Surrogate-model predictions

ML-r²SCAN+rVV10 predicts that Pm-3m RuAl(100) on C2/m Ga2O3(100) (remark: this method failed a lab check: work of separation) has an ideal work of separation of 2.46 J/m2.
ML-r²SCAN+rVV10 gives a film of hexagonal Si3N4 (0001) on Xe (111) an ideal work of separation of 0.27 J/m2.
ML-r²SCAN+rVV10 gives a film of CuAu3 (110) on hexagonal La (0001) an ideal work of separation of 3.38 J/m2.
ML-r²SCAN+rVV10 predicts that Sr (001) in contact with Ta2O5 (110) (remark: this method failed a lab check: a work of adhesion's change between two substrates) has an ideal work of separation of 1.84 J/m2.
ML-r²SCAN+rVV10 predicts that Ti (0001) in contact with baddeleyite-type HfO2 (111) (remark: this method failed a lab check: a work of adhesion's change between two substrates) has an ideal work of separation of 2.78 J/m2.
ML-r²SCAN+rVV10 predicts that a film of YMg (100) on CuS (0001) has an ideal work of separation of 4.66 J/m2.
ML-r²SCAN+rVV10 predicts that a film of Mo5Ge3 (101) on Tb (10-10) has an ideal work of separation of 3.47 J/m2.
ML-r²SCAN+rVV10 gives a film of Cu3Ge (001) on MnPt (110) an ideal work of separation of 2.92 J/m2.
ML-r²SCAN+rVV10 predicts that a film of YPd3 (111) on TiSi2 (010) (Cmcm) has an ideal work of separation of 3.29 J/m2.
ML-r²SCAN+rVV10 gives P6/mmm LaGa2(0001) on Pm-3m AuZn(100) an ideal work of separation of 2.64 J/m2.
ML-r²SCAN+rVV10 predicts that a film of YVO4 (100) on tetragonal HfO2 (101) has an ideal work of separation of 1.38 J/m2.
ML-r²SCAN+rVV10 predicts that a film of VB2 (10-12) on cubic CdS (110) (remark: this method failed a lab check: work of separation) has an ideal work of separation of 1.93 J/m2.
ML-r²SCAN+rVV10 predicts that I4/mcm Mo5Si3(110) on Fm-3m AcH2(110) has an ideal work of separation of 1.61 J/m2.
ML-r²SCAN+rVV10 predicts that a film of MoB (001) on α-W (111) has an ideal work of separation of 4.78 J/m2.
ML-r²SCAN+rVV10 gives Ta(110) on V2C(110) (ζ-Fe2N structure) (remark: this method has passed no lab check, and failed one on pairs that react) an ideal work of separation of 4.71 J/m2.
ML-r²SCAN+rVV10 gives a film of Li3NbO4 (100) on GaAs (100) an ideal work of separation of 0.7 J/m2.
ML-r²SCAN+rVV10 predicts that a film of Ir2Si (010) on rhombohedral LaAlO3 (11-20) (remark: this method failed a lab check: work of separation) has an ideal work of separation of 1.56 J/m2.
ML-r²SCAN+rVV10 predicts that a film of NiSb2 (101) on Zr2Ni (110) has an ideal work of separation of 2.94 J/m2.
ML-r²SCAN+rVV10 gives a film of NbSi2 (10-11) on Bi (01-12) an ideal work of separation of 1.43 J/m2.
ML-r²SCAN+rVV10 predicts that Fm-3m ScS(100) on Pa-3 PdAs2(100) has an ideal work of separation of 1.63 J/m2.
ML-r²SCAN+rVV10 gives Cmc21 Rb2Se3(010) on Pnma Sb2S3(101) an ideal work of separation of 0.37 J/m2.
ML-r²SCAN+rVV10 gives a film of PdTe (0001) on ZrTe (10-11) an ideal work of separation of 2.5 J/m2.
ML-r²SCAN+rVV10 predicts that Al(111) on Ca-ended CaZrO3(010) (orthorhombic perovskite structure) (remark: this method failed a lab check: a work of adhesion's change between two substrates) has an ideal work of separation of 1.22 J/m2.
ML-r²SCAN+rVV10 gives P63/mmc Hf(0001) on Pmmn TaNi3(001) an ideal work of separation of 4.83 J/m2.